Estimates for ideal, clean interfaces

Calculations on CuAu(101)/SrMoO4(001) (scheelite type) with surrogate r2SCAN+rVV10 (remark: this method failed a lab check: a work of adhesion's change between two substrates) yield a reversible work per unit area to separate the interface into two free surfaces of 0.5 J m-2.

With surrogate r2SCAN+rVV10, we obtain for the monoclinic Pd7Se2(10-1)/orthorhombic Bi2GeO5(100) interface (remark: this method failed a lab check: work of separation) a work per unit area to separate the interface into two free surfaces of 1.2 J m-2.

With surrogate r2SCAN+rVV10, we obtain for the cubic AgI(110)/orthorhombic GeSe(001) interface a work per unit area to separate the interface into two free surfaces of 0.2 J m-2.

Calculations on the cubic TiRu(110)/cubic Ag(110) interface with surrogate r2SCAN+rVV10 yield a work per unit area to separate the interface into two free surfaces of 2.7 J m-2.

With surrogate r2SCAN+rVV10, we obtain for the hexagonal Ti2GaC(0001)/cubic NdCd(111) interface a work per unit area to separate the interface into two free surfaces of 3 J m-2.

Calculations on the orthorhombic LaRh(010)/tetragonal TiAl(101) interface with surrogate r2SCAN+rVV10 yield a work per unit area to separate the interface into two free surfaces of 2.3 J m-2.

With surrogate r2SCAN+rVV10, we obtain for the cubic TbZn(110)/cubic TiN(100) interface a work per unit area to separate the interface into two free surfaces of 2 J m-2.

With surrogate r2SCAN+rVV10, we obtain for the cubic NdCd(110)/cubic InTe(110) interface a work per unit area to separate the interface into two free surfaces of 1.6 J m-2.

With surrogate r2SCAN+rVV10, we obtain for the monoclinic NdSe2(100)/tetragonal PrOCl(001) interface a work per unit area to separate the interface into two free surfaces of 0.8 J m-2.

With surrogate r2SCAN+rVV10, we obtain for the tetragonal NbIr(110)/monoclinic SrAl4O7(110) interface (remark: this method failed a lab check: work of separation) a work per unit area to separate the interface into two free surfaces of 2.6 J m-2.

Calculations on the tetragonal Pt2Si(100)/orthorhombic VB(010) interface with surrogate r2SCAN+rVV10 yield a work per unit area to separate the interface into two free surfaces of 4.2 J m-2.

Calculations on the cubic CoSi(100)/tetragonal BaZrN2(001) interface with surrogate r2SCAN+rVV10 (remark: this method failed a lab check: work of separation) yield a work per unit area to separate the interface into two free surfaces of 1.9 J m-2.

Calculations on Ce(111) on Mo-ended Mo3Si(001) (A15 structure) with surrogate r2SCAN+rVV10 (remark: this method has passed no lab check, and failed one on pairs that react) yield a reversible work per unit area to separate the interface into two free surfaces of 3.4 J m-2.

Calculations on Pm-3m Sc3InN(100) on Fm-3m TbTe(100) with surrogate r2SCAN+rVV10 yield a work per unit area to separate the interface into two free surfaces of 1.8 J m-2.

With surrogate r2SCAN+rVV10, we obtain for Pd(111)/HfC(110) (rock salt type) (remark: this method has passed no lab check, and failed one on pairs that react) a reversible work per unit area to separate the interface into two free surfaces of 4.6 J m-2.

Calculations on the cubic CuAu3(110)/tetragonal SnO2(100) interface with surrogate r2SCAN+rVV10 (remark: this method failed a lab check: work of separation) yield a work per unit area to separate the interface into two free surfaces of 1.3 J m-2.